monolayer SnS2 on Rh(111) | ML-r2SCAN+rVV10 with HSE06 band edges (remark: this method failed a lab check) | φ_Bn: 0.4 eV